WIn9Al2 (space group P4/mmm), neutral In vacancy, In-rich; ML-DFT-r2SCAN; energy of formation: 0.01 eV
U3NiBi3Ir2 (space group Cm), neutral U vacancy, U-rich; ML-DFT-r2SCAN; energy of formation: 2.96 eV
GaMg2CuTe4 (space group #121), neutral missing Te atom (v_{Te}), Te-rich; ML-r²SCAN+rVV10; energy of formation: 3.13 eV
ZnAsBi2 (space group #122), neutral missing Zn atom (v_{Zn}), Zn-rich; ML-r²SCAN+rVV10; energy of formation: 0.70 eV
TiCuBi2S5 (space group #36), neutral missing Ti atom (v_{Ti}), Ti-rich; ML-r²SCAN+rVV10; energy of formation: 4.27 eV
Zn2P2O7 (space group #12), neutral missing Zn atom (v_{Zn}), Zn-rich; ML-DFT-r2SCAN; energy of formation: 6.99 eV
Mg2Ag2SiO5 (space group #72), neutral missing O atom (v_{O}), O-rich; ML-DFT-r2SCAN; energy of formation: 3.86 eV
Nb3ZrC4 (space group #221), neutral missing Zr atom (v_{Zr}), Zr-rich; ML-DFT-r2SCAN; energy of formation: 5.31 eV